Calculated results with some random noise added

Crystal	Space group	System	Functional	Remark	Result
β-silicon nitride	-	P–O defect pair (P_{Si}–O_{i})	approximate HSE06	the host may rearrange around P_Si–O_i(-3); the host may rearrange around O_i(-2)	binding energy Eb for (P_{Si}-O_{i})^3- formed from P_{Si}^- + O_{i}^2- (positive means attraction) -0.03 eV
ordered Hf0.5Zr0.5O2	Pc, no. 7	N–vacancy defect pair (NO–VO), chemically ordered alloy	approximate HSE06	a level of N_O–v_O may be missing	binding energy Eb for (N_{O}-V_{O})^2- formed from N_{O}^- + V_{O}^- (positive means attraction) 0.51 eV
bixbyite In2O3	Ia-3	C on O's site next to C on O's site	approximate HSE06	C_O(+6) may not be converged; a level of C_O–C_O may be missing	binding energy Eb for Fermi level in the middle of the gap (positive means attraction) -0.81 eV
wurtzite beryllium oxide	-	vacancy–H defect pair (V_{O}–H_{i})	approximate HSE06	-	binding energy Eb for neutral pair from neutral constituents (positive means attraction) 2.69 eV
hexagonal gallium nitride	-	Al–H defect pair (Al_{Ga}–H_{i})	approximate HSE06	-	binding energy Eb for neutral pair from neutral constituents (positive means attraction) -0.05 eV
monoclinic zirconium dioxide	P21/c, no. 14	Ga–N defect pair (GaZr–NO)	approximate HSE06	Ga_Zr–N_O(+6) may not be converged; the host may rearrange around Ga_Zr(+1)	binding energy Eb for (Ga_{Zr}-N_{O})^6+ formed from Ga_{Zr}^+ + N_{O}^5+ (positive means attraction) 2.41 eV
zinc-blende cadmium telluride	-	vacancy–H defect pair (V_{Cd}–H_{i})	approximate HSE06	-	binding energy Eb for (V_{Cd}-H_{i})^- formed from V_{Cd}^2- + H_{i}^+ (positive means attraction) 1.66 eV
beta-gallium(III) oxide	C2/m, no. 12	N–Zr defect pair (NO–ZrGa)	approximate HSE06	-	binding energy Eb for (N_{O}-Zr_{Ga})^0 formed from N_{O}^- + Zr_{Ga}^+ (positive means attraction) 0.3 eV
wurtzite aluminum nitride	P63mc, no. 186	Zn–Zr defect pair (ZnAl–ZrAl)	approximate HSE06	-	binding energy Eb for Fermi level at the conduction band minimum (positive means attraction) -0.1 eV
alpha-aluminum oxide	-	H–O defect pair (H_{i}–O_{i})	approximate HSE06	the host may rearrange around H_i–O_i(-3)	binding energy Eb for (H_{i}-O_{i})^3- formed from H_{i}^- + O_{i}^2- (positive means attraction) -0.04 eV
HfSiO4	I41/amd	B on Si's site next to N on O's site	approximate HSE06	B_Si–N_O(+1) has rearranged away from the named sites	binding energy Eb for (B_{Si}-N_{O})^+ formed from B_{Si}^0 + N_{O}^+ (positive means attraction) 2.98 eV
alpha-quartz silica	-	vacancy–Li defect pair (V_{Si}–Li_{i})	approximate HSE06	the host may rearrange around v_Si–Li_i(+1)	binding energy Eb for (V_{Si}-Li_{i})^+ formed from V_{Si}^0 + Li_{i}^+ (positive means attraction) -0.41 eV
3C-silicon carbide	F-43m, no. 216	B–P defect pair (BC–PSi)	approximate HSE06	-	binding energy Eb for neutral pair from neutral constituents (positive means attraction) 3.21 eV
zincite (zinc oxide)	-	H–H defect pair (H_{i}–H_{i})	approximate HSE06	-	binding energy Eb for (H_{i}-H_{i})^2+ formed from H_{i}^+ + H_{i}^+ (positive means attraction) -0.19 eV
hexagonal lanthana	P-3m1, no. 164	Sr–Zr defect pair (SrLa–ZrLa)	approximate HSE06	the host may rearrange around Sr_La–Zr_La(-1); a level of Zr_La(0) may be missing	binding energy Eb for (Sr_{La}-Zr_{La})^- formed from Sr_{La}^- + Zr_{La}^0 (positive means attraction) 0.32 eV
2H-MoS2	P63/mmc	F on S's site next to Ti on Mo's site	approximate HSE06	-	binding energy Eb for (F_{S}-Ti_{Mo})^0 formed from F_{S}^+ + Ti_{Mo}^- (positive means attraction) 1.18 eV